MgSc$_{10}$Zn$_{8}$Ag (110) surface [No. 216] by ML-r²SCAN -> meta-GGA (r2SCAN) adsorption energy for *S -3.68 eV
LaScFeCoO$_{6}$ (10$\bar{1}$1) surface [No. 167] by ML-RPBE -> OH adsorption energy (RPBE) 0.00 eV
TaNbCrMn (113) surface [No. 99] by ML-RPBE -> hydrogen adsorption energy calculated with the RPBE functional -0.81 eV
Fe$_{12}$BP$_{5}$ (10$\bar{1}$0) surface [No. 189] by ML-RPBE -> CH$_{3}$ adsorption energy (RPBE) 0.45 eV
Rb$_{2}$Li$_{2}$NpSe$_{4}$ (111) surface [No. 15] by an ML model of the study of adsorption in HSE06+D4 (starting from r²SCAN+rVV10's structures) -> CO adsorption energy (HSE06+D4) -0.45 eV
Ti3SiC [Pm], (110) surface by ML-r²SCAN -> meta-GGA (r2SCAN) adsorption energy for *H -1.23 eV
Hf$_{2}$TaC$_{3}$ (12$\bar{3}$1) surface [No. 164] by ML-RPBE -> oxygen adsorption energy calculated with the RPBE functional 0.04 eV
Nb$_{3}$S$_{4}$ (131) surface [No. 65] by an ML model of the study of adsorption in HSE06+D4 (starting from r²SCAN's structures) -> adsorption energy ΔE_H calculated with HSE06+D4 -0.33 eV